Predictions of a model fitted to DFT for possibly hypothetical materials

Calculations on the Si(001)–TiAl$_{2}$ interface with ML-DFT (r2SCAN) yield an interfacial energy of 0.97 J/m².

With ML-DFT (r2SCAN), we obtain for ZrOs on 6H-SiC(0001) an interfacial energy of 2.01 J/m².

With ML-DFT (r2SCAN), we obtain for the 6H-SiC(000$\bar{1}$)–ScPt interface an interfacial energy of 1.55 J/m².

With ML-DFT (r2SCAN), we obtain for the BeTe(110)–ZrSi interface an interfacial energy of 0.67 J/m².

With ML-DFT (r2SCAN), we obtain for the Cd$_{2}$SeTe(110)–Eu interface an interfacial energy of -4.29 J/m².

Calculations on NbN on AlGaSb2(001) with ML-DFT (r2SCAN) yield an interfacial energy of 0.27 J/m².

Calculations on the β-Ga$_{2}$O$_{3}$(100)–Ti$_{5}$Si$_{3}$ interface with ML-DFT (r2SCAN) yield an interfacial energy of -1.64 J/m².

Calculations on TiCr2 on AlGaN2(10-10) with ML-DFT (r2SCAN) yield an interfacial energy of 0.63 J/m².

Calculations on the GaAs(001)–Ir$_{2}$Si interface with ML-DFT (r2SCAN) yield an interfacial energy of 1.02 J/m².

Calculations on the InGaP$_{2}$(110)–VSb$_{2}$ interface with ML-DFT (r2SCAN) yield an interfacial energy of 0.77 J/m².

Calculations on the SiGe(110)–NiSb interface with ML-DFT (r2SCAN) yield an interfacial energy of 0.69 J/m².

With ML-DFT (r2SCAN), we obtain for the ZnO(0001)–FeAl interface an interfacial energy of -2.58 J/m².

Calculations on the GaAs(001)–Ti$_{3}$Pd$_{5}$ interface with ML-DFT (r2SCAN) yield an interfacial energy of 0.42 J/m².

With ML-DFT (r2SCAN), we obtain for the N-terminated diamond(001)–Y interface an interfacial energy of 0.01 J/m².

With ML-DFT (r2SCAN), we obtain for the AlN(0001)–Ho interface an interfacial energy of 0.05 J/m².

With ML-DFT (r2SCAN), we obtain for the AlAs(001)–Sc$_{3}$In interface an interfacial energy of -0.77 J/m².